amorphous magnesium silicon titanium phosphorus oxide (Mg0.4Si0.29Ti0.24P0.07O1.635) / ML-r2SCAN+rVV10 (remark: a learned potential made the glass) / elastic modulus 98 GPa